Surrogate-model predictions

surrogate r2SCAN+rVV10 predicts that an I4/mmm In(110)/P2$_{1}$3 RuSi(100) junction (remark: this method failed a lab check: work of separation) has an ideal work of separation of 2.3 J m-2. surrogate r2SCAN+rVV10 predicts that Pm-3m YAg(110) on Fd-3m ZrW2(110) has an ideal work of separation of 3.2 J m-2. surrogate r2SCAN+rVV10 predicts that R-3m Pt2Te3(0001) on Fm-3m KI(110) (remark: this method failed a lab check: work of separation) has an ideal work of separation of 0.2 J m-2. surrogate r2SCAN+rVV10 predicts that a P-3m1 Ta$_{2}$C(0001)/I4/mmm In(001) junction has an ideal work of separation of 3 J m-2. surrogate r2SCAN+rVV10 predicts that F-43m ZnSe(110) on Pnma CaZrO3(010) has an ideal work of separation of 0.9 J m-2. surrogate r2SCAN+rVV10 predicts that a Cmcm ScSi(010)/R-3m CdCN$_{2}$(11-20) junction (remark: this method failed a lab check: work of separation) has an ideal work of separation of 1.7 J m-2. surrogate r2SCAN+rVV10 gives a P6$_{3}$/m Nb$_{3}$Se$_{4}$(10-10)/Pm-3m LiTl(100) junction an ideal work of separation of 1.3 J m-2. surrogate r2SCAN+rVV10 gives a P4$_{1}$32 Nb$_{3}$Al$_{2}$C(100)/P4/mmm CoPt(001) junction an ideal work of separation of 4.4 J m-2. surrogate r2SCAN+rVV10 gives Pm-3m CoAl(111) on P6/mmm YCu5(10-10) an ideal work of separation of 3.5 J m-2. surrogate r2SCAN+rVV10 predicts that an Immm Nb$_{3}$B$_{4}$(001)/R-3m PdCoO$_{2}$(01-15) junction has an ideal work of separation of 4 J m-2. surrogate r2SCAN+rVV10 gives a Pm-3m PdCu$_{3}$(110)/Pa-3 MgSe$_{2}$(110) junction (remark: this method failed a lab check: work of separation) an ideal work of separation of 2.1 J m-2. surrogate r2SCAN+rVV10 gives Pnma Ni3B(010) on P-3m1 Ni2In3(0001) an ideal work of separation of 3.2 J m-2. surrogate r2SCAN+rVV10 gives an Im-3m Ta(111)/Pbcn Mo$_{2}$C(010) junction an ideal work of separation of 5.7 J m-2. surrogate r2SCAN+rVV10 gives a P-3m1 SrZn$_{2}$P$_{2}$(0001)/F-43m CuI(111)B junction an ideal work of separation of 0.6 J m-2. surrogate r2SCAN+rVV10 gives Pnma SrCaSi(001) on R-3m KTbS2(10-11) an ideal work of separation of 0.9 J m-2. surrogate r2SCAN+rVV10 predicts that Pmmn Cu3Al(001) on Pnma BaBr2(101) (remark: this method failed a lab check: work of separation) has an ideal work of separation of 0.4 J m-2. surrogate r2SCAN+rVV10 predicts that an I4/mmm Pt$_{2}$Si(101)/P-6m2 NbN(10-12) junction has an ideal work of separation of 3.6 J m-2. surrogate r2SCAN+rVV10 gives P4/mmm FePt(101) on P63/mmc Pt2Si3(0001) an ideal work of separation of 3 J m-2. surrogate r2SCAN+rVV10 predicts that a P6/mmm LaZn$_{5}$(11-21)/Fm-3m TbTe(100) junction has an ideal work of separation of 1.3 J m-2. surrogate r2SCAN+rVV10 gives Pmn21 Ag3PS4(010) on P42/nmc ZrO2(101) an ideal work of separation of 0.7 J m-2. surrogate r2SCAN+rVV10 gives a Pm-3m ScPt(110)/P-3m1 Mg$_{3}$Sb$_{2}$(10-11) junction (remark: this method failed a lab check: work of separation) an ideal work of separation of 1.4 J m-2. surrogate r2SCAN+rVV10 gives a Fm-3m Cu(100)/Cmcm Y$_{3}$Ge$_{4}$(001) junction an ideal work of separation of 2.3 J m-2. surrogate r2SCAN+rVV10 gives an I4/mmm TiGa$_{3}$(112)/Cmc2$_{1}$ MoP$_{2}$(010) junction an ideal work of separation of 1.9 J m-2. surrogate r2SCAN+rVV10 gives a Fm-3m TiN(100)/P4$_{2}$/nmc HfO$_{2}$(100) junction (remark: this method failed a lab check: work of separation) an ideal work of separation of 1.6 J m-2.